formula, functional, remark, result
amorphous Al0.5P0.5O1.45N0.36/GaN insulator-semiconductor interface, ML-r²SCAN with hybrid band edges, a learned potential made the glass; this method failed a lab check, conduction-band offset ΔEc (Al0.5P0.5O1.45N0.36 relative to GaN) 3.69 eV
amorphous Ta0.9Sc0.1O2.4/InGaAs2 insulator-semiconductor interface, ML-r²SCAN with hybrid band edges, a learned potential made the glass; this method failed a lab check, conduction-band offset ΔEc (Ta0.9Sc0.1O2.4 relative to InGaAs2) 2.10 eV
amorphous Al2O3/1L-WS2 insulator-semiconductor interface, ML-r²SCAN with hybrid band edges, a learned potential made the glass; this method failed a lab check, conduction-band offset ΔEc (Al2O3 relative to WS2) 1.79 eV
amorphous Al0.6Nb0.4O1.9/4H-SiC insulator-semiconductor interface, ML-r²SCAN with hybrid band edges, a learned potential made the glass; this method failed a lab check, conduction-band offset ΔEc (Al0.6Nb0.4O1.9 relative to 4H-SiC) 0.14 eV
amorphous Ta0.6Sr0.4O1.9/4H-SiC insulator-semiconductor interface, ML-r²SCAN with hybrid band edges, a learned potential made the glass; this method failed a lab check, conduction-band offset ΔEc (Ta0.6Sr0.4O1.9 relative to 4H-SiC) 0.31 eV
amorphous Y0.8Zr0.2O0.97N0.42/1L-WSe2 insulator-semiconductor interface, ML-r²SCAN with hybrid band edges, a learned potential made the glass; this method failed a lab check, conduction-band offset ΔEc (Y0.8Zr0.2O0.97N0.42 relative to WSe2) 2.27 eV
amorphous Pr0.8Si0.2O1.37N0.15 on 4H-SiC, ML-r²SCAN with hybrid band edges, a learned potential made the glass; this method failed a lab check; 4f levels left out, conduction-band offset ΔEc (Pr0.8Si0.2O1.37N0.15 relative to 4H-SiC) 0.61 eV
amorphous Mg2Y2O5/1L-MoS2 insulator-semiconductor interface, ML-r²SCAN with hybrid band edges, a learned potential made the glass; this method failed a lab check, conduction-band offset ΔEc (Mg2Y2O5 relative to MoS2) 3.30 eV
amorphous Zr0.8Hf0.2O1.71N0.19/GaN insulator-semiconductor interface, ML-r²SCAN with hybrid band edges, a learned potential made the glass; this method failed a lab check, conduction-band offset ΔEc (Zr0.8Hf0.2O1.71N0.19 relative to GaN) 1.11 eV
amorphous Ge0.6Ta0.4O1.6N0.4 on monolayer WS2, ML-r²SCAN with hybrid band edges, a learned potential made the glass; this method failed a lab check, conduction-band offset ΔEc (Ge0.6Ta0.4O1.6N0.4 relative to WS2) 0.62 eV
amorphous Lu2O3/InAlAs2 insulator-semiconductor interface, ML-r²SCAN with hybrid band edges, a learned potential made the glass; this method failed a lab check, conduction-band offset ΔEc (Lu2O3 relative to InAlAs2) 1.60 eV
amorphous Al0.5Ga0.5O0.91P0.39/GaN insulator-semiconductor interface, ML-r²SCAN with hybrid band edges, a learned potential made the glass; this method failed a lab check, conduction-band offset ΔEc (Al0.5Ga0.5O0.91P0.39 relative to GaN) 1.47 eV
amorphous Al0.6Hf0.4O1.7 on InGaAs2, "ML-r²SCAN with hybrid band edges, after melting in r²SCAN", this method failed a lab check, conduction-band offset ΔEc (Al0.6Hf0.4O1.7 relative to InGaAs2) 3.12 eV
amorphous Pr0.8Zr0.2O1.6/GaN insulator-semiconductor interface, ML-r²SCAN with hybrid band edges, a learned potential made the glass; this method failed a lab check; 4f levels left out, conduction-band offset ΔEc (Pr0.8Zr0.2O1.6 relative to GaN) 1.56 eV
amorphous LaNdO4/GaN insulator-semiconductor interface, ML-r²SCAN with hybrid band edges, a learned potential made the glass; this method failed a lab check; 4f levels left out, conduction-band offset ΔEc (LaNdO4 relative to GaN) 1.73 eV
amorphous Ta0.6Si0.4O1.67P0.42 on GaN, ML-r²SCAN with hybrid band edges, a learned potential made the glass; this method failed a lab check, conduction-band offset ΔEc (Ta0.6Si0.4O1.67P0.42 relative to GaN) 1.77 eV